Estimates for ideal, clean interfaces

surrogate r2SCAN+rVV10 gives P-3m1 CaMg2N2(0001) on Pnnm OsSb2(010) a work of separation of 0.68 J m⁻².

surrogate r2SCAN+rVV10 gives R-3m Bi2Se3(0001) on F-43m AlAs(111)B a work of separation of 0.34 J m⁻².

surrogate r2SCAN+rVV10 gives I4/mmm CaO2(001) on I-43d Bi4Ge3O12(100) a work of separation of 0.33 J m⁻².

surrogate r2SCAN+rVV10 gives P63/mmc Zr(0001) on P3121 IrGe4(10-10) a work of separation of 3.58 J m⁻².